Estimates, from a fitted model

Columns: ML-estimated shear modulus [GPa]; ML-estimated bulk modulus [GPa]; ML-estimated Debye temperature θ_D [K]; ML-estimated formation enthalpy [eV atom⁻¹]; ML-estimated thermal conductivity [W/(cm K)]
SrIn2Ag6: 23.8 67 196 -0.18 0.399
CuGaSb: 35.2 70 269 -0.13 0.263
PC: 101 109 757 0.12 0.96
Ba2Dy4Al4Bi2O17: 64 122 400 -3.15 0.0169
ScAlF6: 52 49.3 549 -4.08 0.080
TmPd4Au: 57 163 254 -0.59 0.321
MgSiHf6C4: 125 172 441 -0.91 0.214
PrBO3 (No. 15): 57 124 464 -3.40 0.0288